crystal, space group, method, remark, estimated bandgap [eV]
Cd2BeTe3, #36, ML-HSE, -, 2.30
DyCrB4, Pbam, ML-HSE, 4f levels left out, 0.29
Mo3W2O15, P21/c, ML-DD-r2SCANH with spin-orbit coupling, -, 3.44
thionyl fluoride (SOF2), #14, ML-HSE, -, 6.94
Cd3Al6Tc4Se6S14, P3, ML-HSE, -, 1.83
Ca6Se3Br2F4, #160, ML-DD-r2SCANH with spin-orbit coupling, -, 4.69
K9ScMo6O24, #148, ML-HSE, -, 5.68
BaPt(PO4)2, #12, ML-HSE, -, 3.54
ordered Cs1.5K0.5As, #72, ML-HSE, -, 0.79
MgHfSi3O9, #148, ML-DD-r2SCANH with spin-orbit coupling, -, 9.12
As2P4Se15, #130, ML-HSE, -, 2.13
ZrB2Se2S2, Pmmm, ML-HSE, -, 0.57
KRb6TlBr8, Cmmm, ML-HSE, -, 4.76
Ga8In7SbAs16, #121, ML-HSE, -, 0.05
Cs2KRb3Ag3As3, #11, ML-HSE, -, 1.70
Sr4Ge2CO10, #148, ML-HSE, -, 5.10